Surrogate-model predictions

At the estimated r2SCAN+rVV10 level, Nb2GaC(0001) [P63/mmc] on PtSn(10-10) [P63/mmc] shows a work of separation of 3.3 J m-2. According to estimated r2SCAN+rVV10, V6Si5(010) [Ibam] on In(110) [I4/mmm] has a work of separation of 1.9 J m-2. At the estimated r2SCAN+rVV10 level, P-6m2 WC(10-10) on Fm-3m Co2FeSi(111) shows a work of separation of 5 J m-2. At the estimated r2SCAN+rVV10 level, Sc5Si3(0001) [P63/mcm] on Ga2Te5(100) [I4/m] (remark: this method failed a lab check: work of separation) shows a work of separation of 2.4 J m-2. At the estimated r2SCAN+rVV10 level, HfIr3(100) [Pm-3m] on MgGeP2(100) [I-42d] (remark: this method failed a lab check: work of separation) shows a work of separation of 4 J m-2. At the estimated r2SCAN+rVV10 level, MoGe2(001) [Pnma] on YPtSb(110) [F-43m] (remark: this method failed a lab check: work of separation) shows a work of separation of 2.3 J m-2. At the estimated r2SCAN+rVV10 level, TiN(001) on NaCl(110) (rock salt structure) (remark: this method failed a lab check: a work of adhesion's change between two substrates) shows a work of separation of 0.4 J m-2. According to estimated r2SCAN+rVV10, NbPd3(112) [I4/mmm] on PdGe(011) [Pnma] has a work of separation of 2.8 J m-2. According to estimated r2SCAN+rVV10, Pnma LaRhO3(110) on P63/mmc MoSe2(0001) has a work of separation of 0.7 J m-2. At the estimated r2SCAN+rVV10 level, a Cu(001) coating on C40-structured TaSi2(10−11) (remark: this method has passed no lab check, and failed one on pairs that react) shows a work of separation of 3.2 J m-2. At the estimated r2SCAN+rVV10 level, ScGe(001) [Cmcm] on LaNbO4(010) [C2/c] (remark: this method failed a lab check: work of separation) shows a work of separation of 1.2 J m-2. At the estimated r2SCAN+rVV10 level, Ni(001) on Ta-ended TaN(0001) (tungsten carbide structure) (remark: this method has passed no lab check, and failed one on pairs that react) shows a work of separation of 6.2 J m-2. At the estimated r2SCAN+rVV10 level, Zr2Ni(211) [I4/mcm] on LaSb(100) [Fm-3m] shows a work of separation of 1.9 J m-2. According to estimated r2SCAN+rVV10, Cu2CdSiTe4(001) [I-42m] on PtAs2(100) [Pa-3] has a work of separation of 0.9 J m-2. At the estimated r2SCAN+rVV10 level, LaMg2(111) [Fd-3m] on YGa2(10-11) [P6/mmm] shows a work of separation of 2 J m-2. At the estimated r2SCAN+rVV10 level, Ir(110) [Fm-3m] on ZrNi3(0001) [P63/mmc] shows a work of separation of 5.1 J m-2. At the estimated r2SCAN+rVV10 level, BaMoO3(100) [Pm-3m] on Co2MnSi(110) [Fm-3m] shows a work of separation of 2.2 J m-2. At the estimated r2SCAN+rVV10 level, P63/mmc Ti(10-11) on R-3m GeSb2Te4(0001) (remark: this method failed a lab check: work of separation) shows a work of separation of 2.4 J m-2. According to estimated r2SCAN+rVV10, NbSi2(0001) [P6222] on Nb3Si2(100) [P4/mbm] has a work of separation of 3.7 J m-2. According to estimated r2SCAN+rVV10, Nb2B3(010) [Cmcm] on Ga(001) [Cmce] has a work of separation of 3.4 J m-2. According to estimated r2SCAN+rVV10, an Os(0001) coating on rock salt-structured MgO(110) (remark: this method failed a lab check: a work of adhesion's change between two substrates) has a work of separation of 2.4 J m-2. At the estimated r2SCAN+rVV10 level, Ta5B6(111) [Cmmm] on C(0001) [P63/mmc] shows a work of separation of 0.6 J m-2. According to estimated r2SCAN+rVV10, CaF2(111) [Fm-3m] on SrZnO2(001) [Pnma] has a work of separation of 1.4 J m-2. According to estimated r2SCAN+rVV10, P63/mmc Be(10-10) on Pnma Ir2Si(100) has a work of separation of 5 J m-2.